The following values are all machine-learning estimates of the named functional's results, rather than calculations or measurements. Some random noise has been added.

Method: estimated r2SCAN; property: bulk-to-interface segregation energy; structure: an extra Co atom between lattice sites at the interface of Ge(110) with an overlayer of AuCu (remark: an idealized interface); value: about -0.9 eV.
Using estimated r2SCAN, we find that the interface segregation energy (lowest-energy interface site minus semiconductor bulk site) for a substitutional Sb atom at the interface of Ti2Cu3 (relaxed from COD 1525232) on Si(110) (remark: an idealized interface) is about -0.8 eV.
At the estimated r2SCAN level, the interfacial segregation energy for an extra Pd atom between lattice sites at the interface that Ge(110) forms with LaSi (FeB type) (remark: an idealized interface) is about -2.08 eV.
Estimated r2SCAN segregation energy for an interface between IrSi (MnP type) and SiGe(110) containing a single Ti interstitial (remark: an idealized interface): about -2.4 eV.
Modelling an extra N atom between lattice sites at an interface site in the Pt2Ge (Fe2P type)/Si(111) stack (remark: an idealized interface) with estimated r2SCAN, one finds that the bulk-to-interface segregation energy is -0.7 eV.
When one Ti atom in an interstitial position at the Co/Ge(110) interface (remark: an idealized interface) is treated with estimated r2SCAN, the segregation energy (final minus initial energy as the dopant leaves the semiconductor interior for the best interface site) is -3.59 eV.
The table lists the estimated r2SCAN segregation energy (negative when the best interface site is more stable than a site inside the semiconductor) for substitutional Mg at the interface of Ga on Si(110) (remark: an idealized interface) as -1.99 eV.
For Mg on a host lattice site at the interface of Ge(111) with an overlayer of Tl (hcp) (remark: an idealized interface), the segregation energy at the estimated r2SCAN level of theory is -1.0 eV.
If you need the dopant segregation energy for an extra Cu atom between lattice sites sitting between the amorphous Ho0.7Si0.3O1.41N0.16 film and the Ge(001) surface (remark: an idealized interface; a learned potential made the glass), estimated r2SCAN gives -1.4 eV.
What does estimated r2SCAN give for the interface segregation energy (referenced to the dopant inside the semiconductor, negative if the best interface site attracts it) of the Ta interstitial at the interface of amorphous Ga0.7La0.3O1.5 on Si(001) (remark: an idealized interface; a learned potential made the glass)? about 0.5 eV.
We consider Ge on the Si sublattice at the interface of Si(111) with an overlayer of Pt2Ga3 (remark: an idealized interface), for which the estimated r2SCAN segregation energy per atom (most stable interface position minus a position inside the semiconductor) is 0.3 eV.
For a single Nb interstitial at the interface of Zn on SiGe(110) (remark: an idealized interface), we find the estimated r2SCAN minimum segregation energy (interface minus semiconductor interior, at the most favourable site) to be -1.8 eV.
Modelling Nb5Si3 on SiGe(001) with vanadium at an interstitial site at the interface (remark: an idealized interface) with estimated r2SCAN, one finds that the interfacial dopant segregation energy is -1.90 eV.
